Estimates for ideal, clean interfaces

1. MoO$_2$(010) (P2$_1$/c) on HfS$_2$(0001) (P$\bar{3}$m1): surrogate r2SCAN+rVV10 (remark: this method failed a lab check: work of separation) work of separation 0.21 J/m²
2. Ti$_3$Se$_4$(10$\bar{1}$0) (P6$_3$/m) on Rh(100) (Fm$\bar{3}$m): surrogate r2SCAN+rVV10 work of separation 2.49 J/m²
3. KO(111) (Cmce) on K$_2$Se(111) (Fm$\bar{3}$m): surrogate r2SCAN+rVV10 work of separation 0.36 J/m²
4. IrO$_2$(110) (P4$_2$/mnm) on Nb$_2$AlC(0001) (P6$_3$/mmc): surrogate r2SCAN+rVV10 work of separation 5.13 J/m²
5. I41md TaP(001) on Pm-3m HoMg(110): surrogate r2SCAN+rVV10 work of separation 3.49 J/m²
6. ScB$_{12}$(100) (Fm$\bar{3}$m) on YNi$_2$(100) (Fd$\bar{3}$m): surrogate r2SCAN+rVV10 work of separation 4.42 J/m²
7. Ca(100) (Fm$\bar{3}$m) on LaN(100) (Fm$\bar{3}$m): surrogate r2SCAN+rVV10 (remark: this method failed a lab check: work of separation) work of separation 1.29 J/m²
8. CaCN$_2$(01$\bar{1}$2) (R$\bar{3}$m) on Sr$_2$B$_2$O$_5$(101) (P2$_1$/c): surrogate r2SCAN+rVV10 work of separation 0.74 J/m²
9. In(101) (I4/mmm) on MgV$_2$O$_6$(001) (C2/m): surrogate r2SCAN+rVV10 (remark: this method failed a lab check: work of separation) work of separation 0.39 J/m²
10. YbHg(111) (Pm$\bar{3}$m) on Ti$_2$AlC(0001) (P6$_3$/mmc): surrogate r2SCAN+rVV10 work of separation 2.76 J/m²
11. AgBr(111) (Fm$\bar{3}$m) on Ge(111) (Fd$\bar{3}$m): surrogate r2SCAN+rVV10 work of separation 0.83 J/m²
12. NbPd$_3$(112) (I4/mmm) on FeNi$_3$(111) (Pm$\bar{3}$m): surrogate r2SCAN+rVV10 work of separation 4.12 J/m²
13. LaTe(100) (Fm$\bar{3}$m) on Co$_2$FeAl(100) (Fm$\bar{3}$m): surrogate r2SCAN+rVV10 work of separation 2.37 J/m²
14. Cr$_2$AlC(0001) (P6$_3$/mmc) on Ta$_2$Ni(110) (I4/mcm): surrogate r2SCAN+rVV10 work of separation 5.73 J/m²
15. Zn(0001) (P6$_3$/mmc) on AlInP$_2$(100) (P$\bar{4}$m2) [zincblende (110)]: surrogate r2SCAN+rVV10 (remark: this method failed a lab check: work of separation) work of separation 0.8 J/m²
16. ZrSiS(001) (P4/nmm) on K$_2$PdCl$_6$(111) (Fm$\bar{3}$m): surrogate r2SCAN+rVV10 (remark: this method failed a lab check: work of separation) work of separation 0.3 J/m²
17. TiSb$_2$(101) (I4/mcm) on TaB(111) (Cmcm): surrogate r2SCAN+rVV10 work of separation 2.87 J/m²
18. C(111) (Fd$\bar{3}$m) on MgI$_2$(01$\bar{1}$1) (P$\bar{3}$m1): surrogate r2SCAN+rVV10 work of separation 0.72 J/m²
19. P2/c ScNbO4(110) on R-3m LaSb5O12(10-14): surrogate r2SCAN+rVV10 work of separation 1.16 J/m²
20. Ir(001) on TaN(110) (rock salt structure): surrogate r2SCAN+rVV10 (remark: this method has passed no lab check, and failed one on pairs that react) work of separation 4.78 J/m²
21. ScPt(110) (Pm$\bar{3}$m) on Ni$_3$C(11$\bar{2}$3) (R$\bar{3}$c): surrogate r2SCAN+rVV10 work of separation 3.43 J/m²
22. P-62m CaAgP(10-10) on I4122 CdAs2(100): surrogate r2SCAN+rVV10 work of separation 1.31 J/m²
23. YRh$_2$(111) (Fd$\bar{3}$m) on TaSi$_2$(0001) (P6$_4$22): surrogate r2SCAN+rVV10 work of separation 3.69 J/m²
24. SrNb$_4$O$_6$(001) (P4/mmm) on RuSb$_2$(101) (Pnnm): surrogate r2SCAN+rVV10 (remark: this method failed a lab check: work of separation) work of separation 1.31 J/m²